Estimated by a model fitted to DFT

Compound	Theory	Remark	Work of separation [J/m²]
film of hexagonal ZrB2(10-11) on cubic PbSe(100)	estimated r2SCAN+rVV10	this method failed a lab check: work of separation	1.58
P-3c1 Mg4Nb2O9(0001) on Fm-3m CeO2(111)	estimated r2SCAN+rVV10	-	0.93
film of hexagonal NbSe2(0001) on δ-NbN(100)	estimated r2SCAN+rVV10	-	1.7
film of tetragonal SnF4(001) on cubic CdS(110)	estimated r2SCAN+rVV10	-	0.31